31.9Nb₂O₅-46.8SiO₂-9.9Ta₂O₅-11.3HfO₂ glass (mol%) / ML-r2SCAN (remark: a learned potential made the glass) / εs: 12
92.9SiO₂-5.1ZnO-2B₂O₃ glass (mol%) / ML-r2SCAN (remark: a learned potential made the glass) / εs: 4.0
Si₇₅N₁₃O₁₂ glass (mass density 2.383 g cm⁻³) / ML-r2SCAN (remark: a learned potential made the glass) / εs: 14
amorphous Co57Al43 oxynitride with 50% N / ML-r2SCAN (remark: a learned potential made the glass) / εs: 13
Si₄₈C₄₂H₁₀ glass (mass density 2.377 g cm⁻³) / ML-r2SCAN (remark: a learned potential made the glass) / εs: 11
In₃₅Si₁₆Se₄₉ glass / ML-r2SCAN (remark: a learned potential made the glass) / εs: 20
amorphous Ga45Al37Sn18 oxide / ML-r2SCAN (remark: a learned potential made the glass) / εs: 11
As₁₁Ge₉Te₈₀ glass / ML-r2SCAN (remark: a learned potential made the glass) / εs: 31
amorphous Al79Zr21 oxynitride with 62% N / ML-r2SCAN (remark: a learned potential made the glass) / εs: 14
amorphous Zr63Hf22Al10Si5 oxynitride with 11% N / ML-r2SCAN (remark: a learned potential made the glass) / εs: 21
Si₀.₈₁Sr₀.₁₉O₁.₃₃₉N₀.₃₁₄ glass / ML-r2SCAN (remark: a learned potential made the glass) / εs: 6.8
35.1B₂O₃-64.9PbO glass (mol%) / ML-r2SCAN (remark: a learned potential made the glass) / εs: 14
Ti₀.₈₈Zr₀.₁₂O₁.₅₈₁N₀.₂₇₉ glass / ML-r2SCAN (remark: a learned potential made the glass) / εs: 33
amorphous Sb29P3Te56S12 / ML-r2SCAN (remark: a learned potential made the glass) / εs: 40
Ge₆₀Se₁₇S₂₃ glass / ML-r2SCAN (remark: a learned potential made the glass) / εs: 21
23.5La₂O₃-38.3ZrO₂-38.3HfO₂ glass (mol%) / ML-r2SCAN (remark: a learned potential made the glass) / εs: 23